ML-DFT-r2SCAN predicts that YNbSnHg3Au3 [I4/mmm] has an interband part of Im ε(ω) at a photon energy of 2 eV of 22.
ML-DFT-r2SCAN predicts that Ta3Ni2Ti [Cmmm] has an interband part of Im ε(ω) at a photon energy of 2 eV of 23.
ML-DFT-r2SCAN gives La4Pd2Ga5 [P2/m] an interband part of Im ε(ω) at a photon energy of 2 eV of 16.
ML-DFT-r2SCAN gives Ca7NiMo15Ir14Pd [Ima2] an interband part of Im ε(ω) at a photon energy of 2 eV of 29.
ML-DFT-r2SCAN predicts that Al2Pt [P42/mnm] has an interband part of Im ε(ω) at a photon energy of 2 eV of 12.
ML-DFT-r2SCAN predicts that LaMgSrSn [Pmmm] has an interband part of Im ε(ω) at a photon energy of 2 eV of 18.
ML-DFT-r2SCAN predicts that Ba2CoAu4Al3 [P-4m2] has an interband part of Im ε(ω) at a photon energy of 2 eV of 17.
ML-DFT-r2SCAN gives Cu2Pt4Zn5 [P3m1] an interband part of Im ε(ω) at a photon energy of 2 eV of 14.
ML-DFT-r2SCAN predicts that BaSrPd2In4 [Amm2] has an interband part of Im ε(ω) at a photon energy of 2 eV of 15.
ML-DFT-r2SCAN predicts that ZrSc3Mn6Ru [Fm-3m] has an interband part of Im ε(ω) at a photon energy of 2 eV of 20.
ML-DFT-r2SCAN predicts that Mn2Pd4GaSb [R-3m] has an interband part of Im ε(ω) at a photon energy of 2 eV of 10.
ML-DFT-r2SCAN predicts that AgGaSn3 [C2/m] has an interband part of Im ε(ω) at a photon energy of 2 eV of 29.
ML-DFT-r2SCAN predicts that BaInSi [P63/mmc] has an interband part of Im ε(ω) at a photon energy of 2 eV of 12.
ML-DFT-r2SCAN predicts that Na10Co3Ni24BiN2 [P-3m1] has an interband part of Im ε(ω) at a photon energy of 2 eV of 13.
ML-DFT-r2SCAN gives Nb2MoPt [Fm-3m] an interband part of Im ε(ω) at a photon energy of 2 eV of 36.
ML-DFT-r2SCAN gives SrAg8Zn2 [C2/m] an interband part of Im ε(ω) at a photon energy of 2 eV of 9.